Estimates from a network trained on simulations for materials that may not exist (not calculations):

ML-DD-RSH-CAM predicts that interstitial O in O5SSr2 (space group P2_1/c, #14) (remark: further charges may be stable) has a transition level above valence band (+1/0) of 2.5 eV.

ML-DD-RSH-CAM predicts that a vacancy on the O sublattice in CaNaO2 (space group R-3m, #166) (remark: further charges may be stable) has a transition level above valence band (+1/0) of 2.4 eV.

ML-r²SCAN with HSE06 band edges gives vanadium replacing Sn in Al4O7Sn (space group Pmn2_1, #31) (remark: further charges may be stable) a transition level above valence band (+1/0) of 2.0 eV.

ML-DD-RSH-CAM predicts that Er replacing Cd in AgCd2GaS4 (space group I-42m, #121) (remark: further charges may be stable; 4f levels left out) has a transition level above valence band (+1/0) of 2.6 eV.

ML-r²SCAN with HSE06 band edges gives a Si antisite on the N site in GeMg8N16Si7 (space group R-3, #148) (remark: further charges may be stable) a transition level above valence band (+1/0) of 2.3 eV.

ML-hybrid DFT (HSE06) predicts that Sb replacing S in NiS2 (space group P2_1/c, #14) (remark: further charges may be stable) has a transition level above valence band (+1/0) of 0.3 eV.

ML-r²SCAN+rVV10 with HSE06 band edges predicts that Sn replacing Cd in Cd3Te4Zn (space group P-43m, #215) (remark: further charges may be stable) has a transition level above valence band (+1/0) of 1.0 eV.

ML-hybrid DFT (HSE06) predicts that Al replacing Mg in H4K2Mg (space group I4/mmm, #139) (remark: further charges may be stable) has a transition level above valence band (+1/0) of 4.0 eV.

ML-r²SCAN with HSE06 band edges gives H replacing Sn in In2O5Sn (space group Cmcm, #63) (remark: further charges may be stable) a transition level above valence band (+1/0) of 2.2 eV.

ML-r²SCAN+rVV10 with HSE06 band edges predicts that interstitial S in As2Ba6GeS5 (space group P2_1/m, #11) (remark: further charges may be stable) has a transition level above valence band (+1/0) of 0.2 eV.

ML-r²SCAN with HSE06 band edges gives interstitial H in C12H13N5O5 (space group P2_1, #4) (remark: further charges may be stable) a transition level above valence band (+1/0) of 1.7 eV.

ML-r²SCAN+rVV10 with HSE06 band edges gives interstitial Mg in HgMg3Te4 (space group I-42m) (remark: further charges may be stable) a transition level above valence band (+1/0) of 2.0 eV.

ML-hybrid DFT (HSE06) predicts that Sb replacing Ge in Ge3O8Sn (space group Immm, #71) (remark: further charges may be stable) has a transition level above valence band (+1/0) of 3.3 eV.

ML-DD-RSH-CAM gives S on Cd's site in CdZn3S4 (space group P-4m2) (remark: further charges may be stable) a transition level above valence band (+1/0) of 1.1 eV.

ML-DD-RSH-CAM predicts that Ta replacing Cu in BCu2GaS4 (space group I-4, #82) (remark: further charges may be stable) has a transition level above valence band (+1/0) of 2.0 eV.

ML-hybrid DFT (HSE06) predicts that Mg replacing Nd in KNdS2 (space group R-3m, #166) (remark: further charges may be stable; 4f levels left out) has a transition level above valence band (+1/0) of 0.7 eV.

ML-hybrid DFT (HSE06) predicts that interstitial Na in Cl3LiNa2 (space group P-3m1, #164) (remark: further charges may be stable) has a transition level above valence band (+1/0) of 6.6 eV.

ML-r²SCAN+rVV10 with HSE06 band edges predicts that Ru replacing Si in Se2Si (space group P6_3/mmc, #194) (remark: further charges may be stable) has a transition level above valence band (+1/0) of 0.3 eV.

ML-hybrid DFT (HSE06) predicts that Mg replacing Cu in AlCdCuTe3 (space group Cm, #8) (remark: further charges may be stable) has a transition level above valence band (+1/0) of 1.5 eV.

ML-hybrid DFT (HSE06) gives Cu replacing Li in Li3PS4 (space group Pmn2_1, #31) (remark: further charges may be stable) a transition level above valence band (+1/0) of 0.5 eV.

ML-hybrid DFT (HSE06) gives Hf replacing La in BaCuLaTe3 (space group Cmcm, #63) (remark: further charges may be stable) a transition level above valence band (+1/0) of 1.2 eV.

ML-r²SCAN with HSE06 band edges gives interstitial O in Mo3O12Sc2 (space group Pba2, #32) (remark: further charges may be stable) a transition level above valence band (+1/0) of 1.5 eV.

ML-hybrid DFT (HSE06) predicts that Te replacing Sb in B2F3O3Sb (space group P-1, #2) (remark: further charges may be stable) has a transition level above valence band (+1/0) of 3.6 eV.

ML-hybrid DFT (HSE06) predicts that C replacing O in Rh2O3(II)-type Al2O3 (remark: further charges may be stable) has a transition level above valence band (+1/0) of 3.3 eV.